| formula | symmetry | method | static dielectric constant ε0 |
|---|---|---|---|
| orthorhombic AgCuAlH₆ | No. 62 | ML-r2SCAN and HSE06 | 11.0 |
| tetragonal Ba₄Zr₃O₁₀ | No. 139 | ML-r2SCAN | 43.3 |
| orthorhombic MgGaAlS₄ | No. 74 | ML-r2SCAN and r2SCAN+rVV10 | 11.3 |
| orthorhombic CuAlSeS | No. 24 | ML-r2SCANh | 8.0 |
| orthorhombic In₂GeSe₄ | No. 62 | ML-r2SCAN | 19.4 |
| trigonal AgScSe₂ | No. 164 | ML-r2SCANh | 21.9 |
| monoclinic Mn₃Pd₂W₅O₂₀ | No. 9 | ML-r2SCAN+U+rVV10, with HSE06's ε∞ | 21.2 |
| triclinic Ba₉TaGa₃Si₂Ir₂O₂₆ | No. 2 | ML-r2SCANh | 21.9 |
| Cs3Rb2KAs2 | P3m1 | ML-r2SCAN | 14.0 |
| cubic Pb₂TiO₄ | No. 227 | ML-r2SCAN+U and HSE06 | 28.2 |
| monoclinic ScMo₂O₇F | No. 13 | ML-r2SCAN | 17.1 |
| monoclinic bismuth metaphosphate (BiP₃O₉) | No. 11 | ML-r2SCAN | 11.2 |